Estimates, from a fitted model

Columns: ML-estimated bandgap [eV]; ML-estimated polycrystalline Young's modulus [gigapascals]; ML-estimated atomic volume Ω [Å³]
RbGa$_3$As$_2$Ru 0.78 63 23.2
Ag$_3$Nb$_2$K$_3$S$_8$ 2.34 26.4 26.1
Al2(SeO3)3 5.17 57 13.44
HGe$_2$N$_3$ 3.90 180 11.26
Mn$_4$Nd$_4$La$_4$Ba$_5$O$_{21}$ 2.75 137 15.63
ZrSn$_{0.75}$Ge$_{0.25}$Te$_4$ 0.42 43.5 30.6
Tl3Sb2I9 1.92 19.3 40.9
InRb$_3$P$_2$ 1.25 24.0 35.5